Predictions of a model fitted to DFT (not simulated directly)

Formula  Space group  System  Theory  Remark  Result
BiPd₂Sc₅  I4/mcm  -  ML-DFT-r2SCAN  -  mean linear thermal expansion at 300 K 13.8 ppm/K
BaTe  Pnma  antimony substituting for tellurium  ML-DFT-HSE06  further charges may be stable  transition level above valence band (0/-1) 0.89 eV